Compound & Symmetry & Functional & Static permittivity \\
\hline
La(SnO3)F & P-62m & ML-DFT (r2SCAN) & 15 \\
C10H8O6Zn & #15 & ML-r2SCAN+rVV10, with HSE06's ε∞ & 4.4 \\